{"formula": "Zn13FeCoSb13", "sg": "P4/mmm", "xc": "ML-r²SCAN", "intraband plasma frequency [eV]": 3.55}
{"formula": "ScSi3C3", "sg": "P2_1/c", "xc": "ML-r²SCAN", "intraband plasma frequency [eV]": 2.58}
{"formula": "Ta7In2C6", "sg": "P-3m1", "xc": "ML-r²SCAN", "intraband plasma frequency [eV]": 3.46}
{"formula": "Sr3Pt2Bi7", "sg": "P42/nbc", "xc": "ML-r²SCAN+rVV10", "intraband plasma frequency [eV]": 4.08}
{"formula": "ScNb6Zn5", "sg": "R-3m", "xc": "ML-r²SCAN", "intraband plasma frequency [eV]": 2.97}
{"formula": "Sc3Mg3Rh2", "sg": "P-62m", "xc": "ML-r²SCAN", "intraband plasma frequency [eV]": 3.50}
{"formula": "TbNbNi2Ge3B", "sg": "Pmmm", "xc": "ML-r²SCAN", "intraband plasma frequency [eV]": 2.99}
{"formula": "CuSrMg2Sn2", "sg": "P-3m1", "xc": "ML-r²SCAN", "intraband plasma frequency [eV]": 3.95}
{"formula": "Y2GaAs7P8", "sg": "R3m", "xc": "ML-r²SCAN", "intraband plasma frequency [eV]": 0.95}
{"formula": "TiAl2Zn4IrAu", "sg": "I4/mmm", "xc": "ML-r²SCAN", "intraband plasma frequency [eV]": 4.00}
{"formula": "Hf8InAl2", "sg": "Immm", "xc": "ML-r²SCAN", "intraband plasma frequency [eV]": 2.59}
{"formula": "InNi3Pd9", "sg": "C2/m", "xc": "ML-r²SCAN", "intraband plasma frequency [eV]": 4.20}
{"formula": "PmNiAs", "sg": "I4_1md", "xc": "ML-r²SCAN", "intraband plasma frequency [eV]": 2.63}
{"formula": "Na3Cd11", "sg": "Immm", "xc": "ML-r²SCAN+rVV10", "intraband plasma frequency [eV]": 5.26}
{"formula": "Y3Ge4Ga2", "sg": "C2/m", "xc": "ML-r²SCAN", "intraband plasma frequency [eV]": 3.72}
{"formula": "Hf4FeNi3", "sg": "I4/mmm", "xc": "ML-r²SCAN", "intraband plasma frequency [eV]": 4.28}